Predictions of a model fitted to DFT for known or invented materials (not first-principles results)

[ML-r2SCAN with HSE06 band edges] Sr6Y2Ga4O15 (space group C2), point defect C_O (remark: further charges may be stable): transition level above valence band (0/-1) = 3.24 eV
[ML-r2SCAN+rVV10] HgCdTeS (space group I212121): mean lattice thermal conductivity with one isotope of each element at 300 K by the Boltzmann equation in r2SCAN = 0.56 W/(m K)
[ML-r²SCAN] Tc3Os on amorphous Al2O3 (remark: a learned potential made the glass; this method failed a lab check): effective work function = 4.28 eV
[ML-HSE06 + SOC] In0.1875Al0.625Ga0.1875P/Ga0.25Al0.75Sb heterojunction on GaAs(001) (remark: this method failed a lab check): electron barrier from the first layer into the second = 0.04 eV
[ML-r²SCAN] NbTiRh4As2 (space group P4/mmm): estimated band gap = 0.00 eV
[ML-r2SCAN with HSE06 band edges] Cs3KTe2 (space group P-4m2), K vacancy (remark: further charges may be stable): transition level above valence band (0/-1) = 0.92 eV
[ML-r²SCAN] amorphous Hf81Ca12Y7 oxide (remark: a learned potential made the glass): static dielectric constant = 18.3
[ML-r2SCAN with HSE06 band edges] ZnO(10-10) with a Pt7Cu overlayer (remark: this method failed a lab check): electron barrier = 0.55 eV